formula & symmetry & case & functional & result \\
\hline
RbLiPrTaO5 & P4/nmm & - & ML-r2SCAN & electronic part of the relative permittivity (ε_el) 3.48 \\
TiMnSi2 & Pbam & neutral Ti monovacancy, Ti-rich & ML-r2SCAN & E_f 3.27 eV \\